# Estimates from a network trained on simulations for known or invented materials (not calculations)

With an ML model of a dielectric-dependent hybrid with spin–orbit coupling, we obtain for the LaLu$_{0.25}$Sc$_{0.75}$O$_{3}$/lanthanum scandate heterojunction on GdScO$_{3}$(001) (remark: this method failed a lab check) a conduction band offset (LaScO$_{3}$ relative to LaSc$_{0.75}$Lu$_{0.25}$O$_{3}$) of -0.2 eV.

With ML-DFT (r2SCAN), we obtain for a-Ni$_{53}$N$_{20}$Pt$_{20}$P$_{7}$ (remark: a learned potential made the glass) a ΔE$_{form}$ of 0.0 eV per atom.